Rough figures, taken from calculations and perturbed at random

* monoclinic HfO2 [P21/c], N at a site normally held by O immediately neighbouring La at a site normally held by Hf: approximate HSE06 (remark: La_Hf–N_O(+4) may not be converged; the host may rearrange around La_Hf–N_O(+3); the host may rearrange around La_Hf–N_O(+4)) +4/+3 level relative to the VBM 0.66 eV